Estimates for ideal, clean interfaces

Crystal	Method	Remark	Interface separation energy [J m-2]
Pca2₁ HfO₂(110) covered by Pm-3m ErMg(110)	ML-r²SCAN+rVV10	this method failed a lab check: work of separation	2.7
Fm-3m Pt(100) covered by Pa-3 CoS₂(100)	ML-r²SCAN+rVV10	-	2.46